Machine-learning estimates, not calculations

Task: estimate the ML-estimated r2SCAN+rVV10 result for cubic ThRh3(110)/hexagonal LaGa2(10-11).
Answer: work of separation 3.68 J/m²

Q: What does ML-estimated r2SCAN+rVV10 give for Cmce P(010) on F-43m ZnSe(110)?
A: The work of separation is 0.23 J/m².

Task: estimate the ML-estimated r2SCAN+rVV10 result for tetragonal WB(001)/orthorhombic CaAg(010).
Answer: work of separation 2.15 J/m²

Task: estimate the ML-estimated r2SCAN+rVV10 result for cubic Nb3Ge(111)/tetragonal Sr3SiO5(101) (remark: this method failed a lab check: work of separation).
Answer: work of separation 1.99 J/m²

Q: What does ML-estimated r2SCAN+rVV10 give for C2/m Ni3Sn4(100) on R-3m Pt3Te4(0001)?
A: The work of separation is 1.45 J/m².

Q: What does ML-estimated r2SCAN+rVV10 give for P4/mmm TiAlN2(001) [rock salt (100)] on F-43m ScNiSb(100) (remark: this method failed a lab check: work of separation)?
A: The work of separation is 2.22 J/m².

Task: estimate the ML-estimated r2SCAN+rVV10 result for Fm-3m Au(111) on I4/mmm Mn2Au(001).
Answer: work of separation 2.9 J/m²

Task: estimate the ML-estimated r2SCAN+rVV10 result for tetragonal CuAu(110)/cubic Cu15Si4(110).
Answer: work of separation 2.9 J/m²

Q: What does ML-estimated r2SCAN+rVV10 give for cubic Pd(111)/tetragonal ZnSiAs2(100) (remark: this method failed a lab check: work of separation)?
A: The work of separation is 2.6 J/m².

Task: estimate the ML-estimated r2SCAN+rVV10 result for cubic Cr3Si(110)/hexagonal ZrTe(10-11).
Answer: work of separation 3.5 J/m²

Task: estimate the ML-estimated r2SCAN+rVV10 result for tetragonal KGa3(112)/cubic HfPdSn(100).
Answer: work of separation 1.93 J/m²

Task: estimate the ML-estimated r2SCAN+rVV10 result for cubic Ca(111)/orthorhombic Fe3C(010).
Answer: work of separation 2.24 J/m²

Task: estimate the ML-estimated r2SCAN+rVV10 result for cubic ThN(100)/cubic Mo(100).
Answer: work of separation 2.92 J/m²

Q: What does ML-estimated r2SCAN+rVV10 give for Pnma Sr2Sn(100) on F-43m BeSe(110)?
A: The work of separation is 0.64 J/m².

Task: estimate the ML-estimated r2SCAN+rVV10 result for hexagonal Nb3Te4(10-10)/cubic NbFeSb(110) (remark: this method failed a lab check: work of separation).
Answer: work of separation 1.63 J/m²

Q: What does ML-estimated r2SCAN+rVV10 give for orthorhombic Sn2S3(001)/cubic BN(110)?
A: The work of separation is 0.45 J/m².

Q: What does ML-estimated r2SCAN+rVV10 give for cubic Rh(110)/tetragonal Ta2Ni(211)?
A: The work of separation is 6.26 J/m².

Task: estimate the ML-estimated r2SCAN+rVV10 result for cubic LaPd3(100)/monoclinic Ba2Bi2O5(011) (remark: this method failed a lab check: work of separation).
Answer: work of separation 1.3 J/m²

Task: estimate the ML-estimated r2SCAN+rVV10 result for cubic AcH2(110)/cubic CsBr(110) (remark: this method failed a lab check: work of separation).
Answer: work of separation 0.68 J/m²

Q: What does ML-estimated r2SCAN+rVV10 give for Sr(001)/Ti-ended Ti3AlC2(0001) (312 MAX structure) (remark: this method has passed no lab check, and failed one on pairs that react)?
A: The work of separation is 1.6 J/m².

Q: What does ML-estimated r2SCAN+rVV10 give for cubic YPt3(100)/orthorhombic ZrSi2(010)?
A: The work of separation is 4.77 J/m².

Task: estimate the ML-estimated r2SCAN+rVV10 result for P42/nmc Nb4O5(201) on P-3m1 Co2AlSi2(0001).
Answer: work of separation 1.85 J/m²

Task: estimate the ML-estimated r2SCAN+rVV10 result for P63/mmc Zr2InN(0001) on Im-3m Li(111).
Answer: work of separation 1.86 J/m²

Task: estimate the ML-estimated r2SCAN+rVV10 result for hexagonal Sc5Ge3(10-10)/tetragonal Sn(100).
Answer: work of separation 2.09 J/m²